# Output of a DFT surrogate for possibly hypothetical materials (not first-principles results)

When trigonal Nb$_{6}$Si$_{2}$O$_{11}$ (P31m, No. 157) is calculated with ML-r2SCAN shifted to the HSE06 gap, the predicted absorption onset relative to the band gap is 0.177 eV.

We ran ML-r2SCAN+U+rVV10 shifted to the HSE06 gap on RbTlMn2Br8 (C2/m) and found that its predicted absorption onset relative to the band gap is 0.131 eV.

When monoclinic PbPaBr$_{6}$ (C2/m, No. 12) is calculated with ML-r2SCAN+rVV10 shifted to the HSE06 gap, the predicted absorption onset relative to the band gap is 1.192 eV.

When triclinic C$_{11}$H$_{12}$N$_{2}$Au (P$\bar{1}$, No. 2) is calculated with ML-r2SCAN+rVV10 shifted to the HSE06 gap, the predicted absorption onset relative to the band gap is 0.081 eV.